an ML model of a dielectric-dependent hybrid + spin-orbit coupling predicts that the junction between KNb0.25Sb0.75O3 and Sr0.5Pb0.5HfO3, pseudomorphic on GdScO3(001) (remark: this method failed a lab check) has an E_c(Sr0.5Pb0.5HfO3) - E_c(KNb0.25Sb0.75O3) of 2.5 eV.

ML-r²SCAN predicts that Au27Ge26P [F-43m, cubic] has a bulk modulus B of 91 GPa.

ML-r²SCAN gives the (100) surface of Pu3Si2 [Pbam] a surface energy of 1.2 J/m^2.

ML-r²SCAN gives the (201) surface of Ni9InSb2 [P4/mmm] a surface energy of 1.6 J/m^2.

ML-r2SCAN+rVV10 with HSE06 band edges predicts that the Ta(110)/YF3(111) (β-YF3 type) interface has an n-type SBH of 3.5 eV.

ML-HSE06, on the structure from r2SCAN+U predicts that MnS5SiTi [P-1, triclinic] has an ε_∞ of 7.6.

ML-r2SCAN with HSE06 band edges predicts that interstitial N in MgGeN2 [P63/mmc] (remark: further charges may be stable) has a (0/-) defect level above the top of the valence band of 2.3 eV.

ML-r2SCAN+rVV10 gives amorphous Ti28Sb31Te41 (remark: a learned potential made the glass) an energy of formation ΔE_f of -0.2 eV per atom.

ML-r2SCAN+rVV10 gives Ca2Si(100) with a tetragonal YSi2(103) overlayer (remark: this method failed a lab check) a separation work of 1.2 J/m^2.

ML-r²SCAN gives Al8Hf2MgZn [Imm2, orthorhombic] a bulk modulus B of 99 GPa.

ML-r²SCAN gives La2O5Rh3Si3Th2 [C2/m, monoclinic] a modulus of rigidity (G) of 56 GPa.

ML-r2SCAN+rVV10 predicts that Ba2Cs2PSb [Cmm2, orthorhombic] has an estimated electronic band gap of 1.1 eV.